None of the values below was calculated or measured; each is a machine-learned estimate of what the named method would yield. Some random noise has been added.

In the ML-HSE description of a substitutional arsenic impurity at the oxygen site paired with an aluminum vacancy in rhombohedral lanthanum aluminate (R3̄c), the binding energy (positive if they attract) (between neutral defects) is about 4.96 eV.
If ML-HSE is used for Br on O's site next to vanadium on Al's site in theta-Al2O3 (C2/m), the resulting binding energy (positive if they attract) (between neutral defects) is -0.4 eV.
What does ML-HSE give for the sequential binding energy (energy with which the preformed neutral cluster holds one further neutral interstitial) of diamond-cubic Ge (Fd-3m) containing one aluminum atom in an interstitial position attached to the Be4V complex? 3.2 eV.
Property: binding energy of the complex (neutral pair from neutral constituents, > 0 is attractive); system: a Zn–B defect pair (Zn_i–B_i) in germanium (Ge); ML-HSE value: 1.7 eV.
For reference, the ML-r²SCAN relaxed interfacial work of separation for rhombohedral oxyfluoride-structured YOF(0001) coated with Mg(0001), with 6.9e14 atoms/cm² of oxygen at the boundary (remark: not checked against measurements) is 0.5 J m-2.
The ML-HSE data give the binding energy (positive if they attract) (between neutral defects) for interstitial Au next to interstitial Hf in diamond cubic Si (Fd-3m) as 1.6 eV.
Using ML-r²SCAN, we find that the minimum segregation energy (interface minus semiconductor interior, at the most favourable site) for substitutional magnesium at the plane of contact between In (body-centred tetragonal) and Si(110) (remark: an idealized interface) is -2.02 eV.
Here the binding energy (neutral defects, positive if bound) for a defect pair of a substitutional chromium impurity at the gallium site and interstitial gold in wurtzite GaN is given by ML-HSE as 0.74 eV.
The short answer is that the ML-HSE binding energy (positive if they attract) (between neutral defects) for a complex of Pt incorporated on the Be sublattice and an O self-interstitial in bromellite (BeO) is 5.7 eV.
Within ML-HSE, the complex binding energy for neutral pair from neutral constituents (isolated defects minus complex) for Y on Ce's site next to interstitial Cr in ceria (CeO2) (Fm-3m) comes to about 0.62 eV.
Going by ML-r²SCAN, the segregation energy (energy change on moving the dopant from inside the semiconductor to its most stable interface site) for the MoSi₂/Ge(001) heterointerface hosting sulfur at a site normally held by Ge (remark: an idealized interface) should be about -3.0 eV.
Method: ML-HSE; property: E_b (neutral pair from neutral constituents, positive means attraction); structure: Ag on Al's site next to P on O's site in rhombohedral LaAlO3 (R-3c); value: 1.60 eV.
With ML-HSE, the binding energy (positive if they attract) (between neutral defects) for substitutional Cd on the Si site neighboring substitutional F on the Ge site in zinc-blende SiGe (F-43m, an ordered alloy) is 2.6 eV.
In the case of an extra cobalt atom between lattice sites sitting between the ZrGe₂ film and the SiGe(001) surface (remark: an idealized interface), the best-site segregation energy from ML-r²SCAN is -2.1 eV.
